Machine-learning estimates, not calculations

According to estimated HSE06 hybrid DFT, the carbon–beryllium complex (C(W)–Be(i)) in 2H-tungsten disulfide has a binding energy (positive if bound) for EF at midgap of 3.09 eV.
According to ML-estimated HSE06 hybrid DFT, the manganese–nickel complex (Mn(Al)–Ni(i)) in alpha-alumina has a binding energy (positive if bound) for (Mn(Al)-Ni(i))⁻ from Mn(Al)⁻ + Ni(i)⁰ of 0.68 eV.
At the ML-HSE06 hybrid DFT level, the boron–zinc complex (B(Ge)–Zn(Ge)) in alpha-germanium shows a binding energy (positive if bound) for neutral pair from neutral constituents of -0.6 eV.
At the ML-estimated HSE06 hybrid DFT level, the lutetium–carbon complex (Lu(C)–C(i)) in diamond (carbon) shows a binding energy (positive if bound) for (Lu(C)-C(i))⁺ from Lu(C)⁺ + C(i)⁰ of 4.54 eV.
According to ML-HSE06 hybrid DFT, the hydrogen–nickel complex (H(i)–Ni(i)) in diamond cubic silicon has a binding energy (positive if bound) for (H(i)-Ni(i))⁻ from H(i)⁻ + Ni(i)⁰ of 0.6 eV.
According to ML-estimated HSE06 hybrid DFT, the beryllium–yttrium complex (Be(Ti)–Y(Sr)) in tetragonal strontium titanate has a binding energy (positive if bound) for (Be(Ti)-Y(Sr))⁻ from Be(Ti)²⁻ + Y(Sr)⁺ of 0.03 eV.
At the estimated HSE06 hybrid DFT level, the arsenic–arsenic complex (As(La)–As(La)) in A-lanthanum oxide shows a binding energy (positive if bound) for (As(La)-As(La))⁶⁻ from As(La)⁴⁻ + As(La)²⁻ of 0.05 eV.
According to surrogate HSE06 hybrid DFT, As on Ga's site next to P on O's site in beta-Ga2O3 (C2/m) has a binding energy (positive if bound) for (As(Ga)-P(O))⁻ from As(Ga)⁰ + P(O)⁻ of 0.72 eV.
According to ML-estimated HSE06 hybrid DFT, the lithium–sodium complex (Li(i)–Na(i)) in rutile germanium dioxide (P4_2/mnm, #136) has a binding energy (positive if bound) for neutral pair from neutral constituents of -0.07 eV.
At the ML-HSE06 hybrid DFT level, the chlorine–chlorine complex (Cl(S)–Cl(i)) in molybdenite (molybdenum disulfide) (P6_3/mmc, #194) shows a binding energy (positive if bound) for neutral pair from neutral constituents of 0.82 eV.
According to surrogate HSE06 hybrid DFT, the sodium–vacancy complex (Na(Si)–v(Si)) in hafnon (hafnium silicate) has a binding energy (positive if bound) for (Na(Si)-v(Si))⁰ from Na(Si)⁰ + v(Si)⁰ of 2.44 eV.
At the ML-predicted HSE06 hybrid DFT level, the calcium–vacancy complex (Ca(Si)–v(Si)) in alpha-quartz silica (P3_221, #154) shows a binding energy (positive if bound) for (Ca(Si)-v(Si))⁺ from Ca(Si)⁺ + v(Si)⁰ of 4.16 eV.
According to estimated HSE06 hybrid DFT, Ta on In's site next to interstitial Cl in zinc-blende InP (F-43m) has a binding energy (positive if bound) for (Ta(In)-Cl(i))⁺ from Ta(In)²⁺ + Cl(i)⁻ of 0.94 eV.
According to ML-estimated HSE06 hybrid DFT, the iron–zinc complex (Fe(In)–Zn(O)) in IGZO (InGaZnO4) (P2/m, #10) (atomically ordered alloy) has a binding energy (positive if bound) for (Fe(In)-Zn(O))⁰ from Fe(In)⁰ + Zn(O)⁰ of 1.19 eV.
At the estimated HSE06 hybrid DFT level, B on Si's site next to Lu on Si's site in Si2N2O (Cmc21) shows a binding energy (positive if bound) for (B(Si)-Lu(Si))²⁻ from B(Si)⁻ + Lu(Si)⁻ of -0.39 eV.
At the ML-HSE06 hybrid DFT level, Zr on B's site next to interstitial Be in BN (F-43m) shows a binding energy (positive if bound) for EF at midgap of -0.42 eV.